Learned estimates of DFT results (not simulated directly):

According to ML-r2SCAN with HSE06 band edges, C on O's site in Mg2(BO3)F (Pnma) (remark: further charges may be stable) has an E(-1/0) - E_VBM of 3.36 eV.

At the ML-DD-RSH-CAM level, V_H in C₁₀H₄Br₄N₂ (P1̄) (remark: further charges may be stable) shows an E(-1/0) - E_VBM of 3.46 eV.

At the ML-r2SCAN with HSE06 band edges level, Al on Ti's site in CaY2TiO6 (P21/c) (remark: further charges may be stable) shows an E(-1/0) - E_VBM of 1.09 eV.

At the ML-DD-RSH-CAM level, N on O's site in SrSiO3 (P-1) (remark: further charges may be stable) shows an E(-1/0) - E_VBM of 4.34 eV.

At the ML-DD-RSH-CAM level, Cl_O in Cs₃IO₅ (Cmcm) (remark: further charges may be stable) shows an E(-1/0) - E_VBM of 4.30 eV.

At the ML-r2SCAN+rVV10 with HSE06 band edges level, Al_Sn in tin diselenide (SnSe₂) (P3̄m1) (remark: further charges may be stable) shows an E(-1/0) - E_VBM of 0.39 eV.

According to ML-r2SCAN+rVV10 with HSE06 band edges, Li_Ca in barium calcium arsenide (Ba₂CaAs₂) (Ibam) (remark: further charges may be stable) has an E(-1/0) - E_VBM of 0.07 eV.

At the ML-DD-RSH-CAM level, P vacancy in Mg2Si2As3P (C2) (remark: further charges may be stable) shows an E(-1/0) - E_VBM of 1.20 eV.

At the ML-r2SCAN with HSE06 band edges level, Mg on Er's site in Er2TiS5 (Pnma) (remark: further charges may be stable; 4f levels left out) shows an E(-1/0) - E_VBM of 0.11 eV.

According to ML-HSE06 hybrid DFT, In vacancy in CaIn4Te4As4 (P21/c) (remark: further charges may be stable) has an E(-1/0) - E_VBM of 0.16 eV.

According to ML-HSE06 hybrid DFT, V_Zn in GeZnSeTe (R3m) (remark: further charges may be stable) has an E(-1/0) - E_VBM of 0.06 eV.

According to ML-DD-RSH-CAM, Sn on Bi's site in YBiSe3 (P21/m) (remark: further charges may be stable) has an E(-1/0) - E_VBM of 0.99 eV.